Surrogate-model predictions

Compound  Theory  Remark  Result
tetragonal SnF4(001)/hexagonal WS2(0001)  ML-estimated r²SCAN+rVV10  -  interface separation energy 0.19 J/m2
tetragonal MoO2(100)/rhombohedral MgAl2Se4(0001)  ML-estimated r²SCAN+rVV10  this method failed a lab check: work of separation  interface separation energy 0.23 J/m2
Au(001)/ZnTiO3(10−14) interface  ML-estimated r²SCAN+rVV10  this method failed a lab check: a work of adhesion's change between two substrates  work of interfacial separation per unit area 0.78 J/m2
hexagonal AuSn(10-11)/hexagonal TaB2(10-12)  ML-estimated r²SCAN+rVV10  -  interface separation energy 2.71 J/m2